# Learned estimates of DFT results for materials that may not exist (not simulated directly)

With ML-r2SCAN+rVV10 with HSE06 band edges, we obtain for antisite O on the I sublattice in tetragonal PrOI in P4/nmm, no. 129 (remark: further charges may be stable; 4f levels left out) an acceptor level (1-/0) above Ev of 1.59 eV.
With ML-r2SCAN with HSE06 band edges, we obtain for Cu on Mg's site in Mg2Ge2As3P in C2 (remark: further charges may be stable) an acceptor level (1-/0) above Ev of 0.33 eV.
Calculations on As incorporated on the Se sublattice in orthorhombic Sb2SiSe5 in Cmc21, no. 36 with ML-r2SCAN+rVV10 with HSE06 band edges (remark: further charges may be stable) yield an acceptor level (1-/0) above Ev of 0.27 eV.
With ML-HSE06 hybrid DFT, we obtain for Ni incorporated on the Se sublattice in monoclinic As2SeS2 in P21/c, no. 14 (remark: further charges may be stable) an acceptor level (1-/0) above Ev of 1.04 eV.
With ML-DD-RSH-CAM, we obtain for Cl incorporated on the O sublattice in monoclinic K2TiSi3O9 in P2, no. 3 (remark: further charges may be stable) an acceptor level (1-/0) above Ev of 6.86 eV.
With ML-r2SCAN with HSE06 band edges, we obtain for the H interstitial in cubic Ca3SnO in Pm-3m, no. 221 (remark: further charges may be stable) an acceptor level (1-/0) above Ev of 0.23 eV.
Calculations on Te incorporated on the Sb sublattice in cubic TbPtSb in F-43m, no. 216 with ML-r2SCAN with HSE06 band edges (remark: further charges may be stable; 4f levels left out) yield an acceptor level (1-/0) above Ev of 0.90 eV.
With ML-HSE06 hybrid DFT, we obtain for a vacant N site in tetragonal Zn2GeSiN4 in I-4, no. 82 (remark: further charges may be stable) an acceptor level (1-/0) above Ev of 3.57 eV.
With ML-r2SCAN with HSE06 band edges, we obtain for C incorporated on the As sublattice in monoclinic AuGeAs in C2, no. 5 (remark: further charges may be stable) an acceptor level (1-/0) above Ev of 0.00 eV.
With ML-HSE06 hybrid DFT, we obtain for Hf incorporated on the Sn sublattice in tetragonal BeZnSn2As4 in I-4, no. 82 (remark: further charges may be stable) an acceptor level (1-/0) above Ev of 1.16 eV.
Calculations on Fe incorporated on the In sublattice in orthorhombic BaIn2Se4 in Fddd, no. 70 with ML-HSE06 hybrid DFT (remark: further charges may be stable) yield an acceptor level (1-/0) above Ev of 1.49 eV.
With ML-HSE06 hybrid DFT, we obtain for N on O's site in YOF in R-3m (remark: further charges may be stable) an acceptor level (1-/0) above Ev of 2.46 eV.
With ML-DD-RSH-CAM, we obtain for C incorporated on the O sublattice in rhombohedral CaSi(BO3)2 in R-3, no. 148 (remark: further charges may be stable) an acceptor level (1-/0) above Ev of 5.77 eV.
Calculations on Pd on In's site in Ag2In2Se3S in C2 with ML-HSE06 hybrid DFT (remark: further charges may be stable) yield an acceptor level (1-/0) above Ev of 0.52 eV.
Calculations on Mo incorporated on the Hf sublattice in cubic HfOS in P213, no. 198 with ML-HSE06 hybrid DFT (remark: further charges may be stable) yield an acceptor level (1-/0) above Ev of 2.04 eV.
Calculations on Ca incorporated on the Y sublattice in tetragonal YZnAsO in P4/nmm, no. 129 with ML-HSE06 hybrid DFT (remark: further charges may be stable) yield an acceptor level (1-/0) above Ev of 0.00 eV.
Calculations on Mg incorporated on the Al sublattice in orthorhombic BaAl4O7 in Pnma, no. 62 with ML-HSE06 hybrid DFT (remark: further charges may be stable) yield an acceptor level (1-/0) above Ev of 1.09 eV.
With ML-r2SCAN with HSE06 band edges, we obtain for a vacant Cu site in triclinic Cu6P4S9 in P1, no. 1 (remark: further charges may be stable) an acceptor level (1-/0) above Ev of 0.12 eV.
Calculations on Al on Si's site in BaSr2CaSi2O8 in P-3m1 with ML-r2SCAN with HSE06 band edges (remark: further charges may be stable) yield an acceptor level (1-/0) above Ev of 1.19 eV.
With ML-HSE06 hybrid DFT, we obtain for Pm incorporated on the Li sublattice in monoclinic ordered Cs0.25Li0.75I in Pm, no. 6 (remark: further charges may be stable; 4f levels left out) an acceptor level (1-/0) above Ev of 4.69 eV.
With ML-r2SCAN with HSE06 band edges, we obtain for K incorporated on the Ba sublattice in trigonal BaSb2O6 in P-31m, no. 162 (remark: further charges may be stable) an acceptor level (1-/0) above Ev of 1.22 eV.
With ML-r2SCAN with HSE06 band edges, we obtain for antisite Se on the Sb sublattice in monoclinic MgSb2Se2S2 in C2/m, no. 12 (remark: further charges may be stable) an acceptor level (1-/0) above Ev of 0.63 eV.
With ML-HSE06 hybrid DFT, we obtain for Mn incorporated on the In sublattice in orthorhombic Mg2InSbN4 in Pmn21, no. 31 (remark: further charges may be stable) an acceptor level (1-/0) above Ev of 1.71 eV.
Calculations on Cl on O's site in C7H7MgO4 in P21/c with ML-HSE06 hybrid DFT (remark: further charges may be stable) yield an acceptor level (1-/0) above Ev of 4.37 eV.